Compound	Symmetry	Functional	Distance to the next valence band [eV]
triclinic yttrium gallium zirconium oxide (Y3Ga5ZrO14)	P-1, No. 2	ML-r²SCAN	0.012
RbGeAs	P63mc	ML-r2SCAN+rVV10	0.853
orthorhombic B4AsP3	Pmn21, No. 31	ML-r2SCAN+rVV10	0.006
triclinic C12H6N4O2S	P-1, No. 2	ML-r2SCAN+rVV10	0.134